# Surrogate-model predictions for known or invented materials (not calculations)

formula, symmetry, system, method, remark, result
NaSbS2, C2/c, "(100) slab, from the bulk band edges", ML-DFT-HSE06, -, ionisation energy 4.81 eV
Hf, P6_3/mmc, isolated Co impurity, ML-DFT-r2SCAN, -, impurity solution energy relative to its pure element 1.07 eV
Zn4As2O9, Pbam, at 300 K, ML-DFT-r2SCAN, -, k_L (no isotope scattering) 2.42 W/(m·K)
amorphous SiO2–HfAu interface, -, -, ML-DFT-r2SCAN, a learned potential made the glass; this method failed a lab check, eWF 4.05 eV
Li5SiSnBi, R3m, -, ML-DFT-r2SCAN, -, average linear thermal expansivity at T = 300 K 26.2 10⁻⁶/K
Ti8Cu4Pd9Au3, P422, (100) slab, ML-DFT-r2SCAN, -, surface energy σ 1.81 J/m2
TlLaTeSe, F-43m, (110) slab, ML-r2SCAN+rVV10, -, surface energy σ 0.53 J/m2
Cd4SeS3, Pmn2_1, "S vacancy defect, in the growth that favours it most", ML-r2SCAN+rVV10 with HSE06 band edges, further charges may be stable, formation energy ΔE_f with the Fermi level at the center of the bandgap 1.23 eV
CsAsO3, P21/c, -, ML-DFT-r2SCAN, -, "isotopically pure average lattice thermal conductivity at 300 K (r2SCAN, BTE) 0.66 W/(m·K)"
CsAlF4, P-62m, -, ML-DFT-r2SCAN, -, E_form -3.67 eV/atom
tetragonal CoSn2 (110)/tetragonal SrHBr (001), -, -, ML-r2SCAN+rVV10, this method failed a lab check, W_sep 0.26 J/m2
trigonal HfTe2 (0001)/orthorhombic MgGeN2 (100), -, -, ML-r2SCAN+rVV10, this method failed a lab check, W_sep 0.34 J/m2